Machine-learning estimates, not calculations

| Compound | Space group | Case | Functional | Result |
|---|---|---|---|---|
| HfO2 | Pca21 | Fe in interstitial configuration carrying total charge 0, polar orthorhombic | ML-r2SCAN | migration barrier 1.51 eV |
| SiC | P63mc | migration of interstitial arsenic, 4H, charge -1 | ML-HSE06 | diffusion barrier 1.72 eV |